Predictions of a model fitted to DFT for materials that may not exist (not calculations).

crystal & symmetry & method & DOS at E_F with SOC [per eV per atom] \\
\hline
Y6NAs2S3 & C2/m & ML-r2SCAN & 0.30 \\
Hf2NbRh & P4/mmm & ML-r2SCAN & 0.9 \\
ordered Cs0.5K0.5MnSe4 & I4mm & ML-r²SCAN+rVV10 & 0.27 \\
Ca2AgSn5 & I-42m & ML-r2SCAN & 0.43 \\
Mg3Si3B3Ir4Pd2 & P4/mmm & ML-r2SCAN & 0.21 \\
F2Ir12P7 & P-3 & ML-r2SCAN & 0.39 \\
YAg2Au9 & R-3m & ML-r2SCAN & 0.35 \\
FePt8 & I4/mmm & ML-r2SCAN & 0.8 \\